Estimates for ideal, clean interfaces

compound; method; remark; result
C2/c Cu6Sn5(110) on P4/mmm Ca3BN3(110); estimated r2SCAN+rVV10; this method failed a lab check: work of separation; work per unit area to separate the interface into two free surfaces 1.31 J/m^2
In (101) (I4/mmm) on a ZnTe (111)A (F-43m) substrate; estimated r2SCAN+rVV10; this method failed a lab check: work of separation; work per unit area to separate the interface into two free surfaces 0.51 J/m^2
Ta2AlC (0001) (P63/mmc) on a SrAg5 (0001) (P6/mmm) substrate; estimated r2SCAN+rVV10; -; work per unit area to separate the interface into two free surfaces 3.19 J/m^2
TbVO4 (100) (I41/amd) on a Xe (110) (Fm-3m) substrate; estimated r2SCAN+rVV10; -; work per unit area to separate the interface into two free surfaces 0.18 J/m^2
P6/mmm ScB2(10-11) on P63/mcm Ti5Si3(10-10); estimated r2SCAN+rVV10; -; work per unit area to separate the interface into two free surfaces 3.66 J/m^2
Fm-3m NiSi2(111) on P21/c MoO2(100); estimated r2SCAN+rVV10; -; work per unit area to separate the interface into two free surfaces 1.63 J/m^2
Pm-3m VRh3(110) on R-3c InF3(10-14); estimated r2SCAN+rVV10; this method failed a lab check: work of separation; work per unit area to separate the interface into two free surfaces 2.28 J/m^2
CoSi (111) (P213) on a BaPd (010) (Cmcm) substrate; estimated r2SCAN+rVV10; -; work per unit area to separate the interface into two free surfaces 2.18 J/m^2
CoAl (110) on top of SrMoO3 (110) (cubic perovskite type); estimated r2SCAN+rVV10; this method has passed no lab check, and failed one on pairs that react; reversible work per unit area to separate the interface into two free surfaces 1.92 J/m^2
CuInS2 (110) (I-42d) on a LaOF (100) (P4/nmm) substrate; estimated r2SCAN+rVV10; -; work per unit area to separate the interface into two free surfaces 1.22 J/m^2
Nb (110) (Im-3m) on a C (0001) (P63/mmc) substrate; estimated r2SCAN+rVV10; -; work per unit area to separate the interface into two free surfaces 1.2 J/m^2
MgAg (100) (Pm-3m) on a TiSi (001) (Pnma) substrate; estimated r2SCAN+rVV10; -; work per unit area to separate the interface into two free surfaces 2.12 J/m^2
KNO3 (11-20) (R3m) on a RbHoSe2 (10-14) (R-3m) substrate; estimated r2SCAN+rVV10; -; work per unit area to separate the interface into two free surfaces 0.44 J/m^2
Cu3Al (021) (Pmmn) on a TiAl (110) (P4/mmm) substrate; estimated r2SCAN+rVV10; -; work per unit area to separate the interface into two free surfaces 3.24 J/m^2
ScAl3 (100) (Pm-3m) on a MoSi2 (001) (I4/mmm) substrate; estimated r2SCAN+rVV10; -; work per unit area to separate the interface into two free surfaces 2.63 J/m^2
P2/c GdTaO4(001) on Fm-3m CdO(100); estimated r2SCAN+rVV10; -; work per unit area to separate the interface into two free surfaces 1.03 J/m^2
LaPd3 (100) (Pm-3m) on a Sr3Sn2O7 (100) (Cmcm) substrate; estimated r2SCAN+rVV10; this method failed a lab check: work of separation; work per unit area to separate the interface into two free surfaces 1.91 J/m^2
Sr3Ti2O7 (001) (I4/mmm) on a MgSe (100) (Fm-3m) substrate; estimated r2SCAN+rVV10; -; work per unit area to separate the interface into two free surfaces 1.22 J/m^2
LaPb3 (111) (Pm-3m) on a Sb2TeSe2 (0001) (R3m) substrate; estimated r2SCAN+rVV10; this method failed a lab check: work of separation; work per unit area to separate the interface into two free surfaces 0.54 J/m^2
Bi4Se3 (0001) (R-3m) on a Cu3Sn (021) (Pmmn) substrate; estimated r2SCAN+rVV10; -; work per unit area to separate the interface into two free surfaces 0.75 J/m^2
GaS (0001) (P63/mmc) on a CrI3 (0001) (R-3) substrate; estimated r2SCAN+rVV10; -; work per unit area to separate the interface into two free surfaces 0.21 J/m^2
Fm-3m Ag(110) on Fd-3m Bi2Ir2O7(110); estimated r2SCAN+rVV10; -; work per unit area to separate the interface into two free surfaces 1.53 J/m^2
P213 RhSi(111) on P-6m2 ZrTe(11-20); estimated r2SCAN+rVV10; -; work per unit area to separate the interface into two free surfaces 2.64 J/m^2
PrMg (110) (Pm-3m) on a LaZn (110) (Pm-3m) substrate; estimated r2SCAN+rVV10; -; work per unit area to separate the interface into two free surfaces 1.9 J/m^2
LaS (100) (Fm-3m) on a SrAs (10-10) (P-62m) substrate; estimated r2SCAN+rVV10; this method failed a lab check: work of separation; work per unit area to separate the interface into two free surfaces 0.99 J/m^2
Ga(010) on OsB2(110) (ruthenium diboride structure); estimated r2SCAN+rVV10; this method has passed no lab check, and failed one on pairs that react; reversible work per unit area to separate the interface into two free surfaces 2.52 J/m^2
P2O5 (100) (Pnma) on a BaTiO3 (11-20) (R3m) substrate; estimated r2SCAN+rVV10; -; work per unit area to separate the interface into two free surfaces 0.8 J/m^2
Gd2BiO2 (001) (I4/mmm) on a KI (100) (Fm-3m) substrate; estimated r2SCAN+rVV10; this method failed a lab check: work of separation; work per unit area to separate the interface into two free surfaces 0.55 J/m^2
Be (10-11) (P63/mmc) on a Sr3P2O8 (01-15) (R-3m) substrate; estimated r2SCAN+rVV10; this method failed a lab check: work of separation; work per unit area to separate the interface into two free surfaces 0.93 J/m^2
Mo3Si (100) (Pm-3n) on a ZrN (100) (Fm-3m) substrate; estimated r2SCAN+rVV10; -; work per unit area to separate the interface into two free surfaces 2.67 J/m^2
Hf (0001) (P63/mmc) on a Sr3Ti2O7 (001) (I4/mmm) substrate; estimated r2SCAN+rVV10; this method failed a lab check: work of separation; work per unit area to separate the interface into two free surfaces 1.82 J/m^2
TaB (001) (Cmcm) on a PdCu3 (110) (Pm-3m) substrate; estimated r2SCAN+rVV10; -; work per unit area to separate the interface into two free surfaces 4.42 J/m^2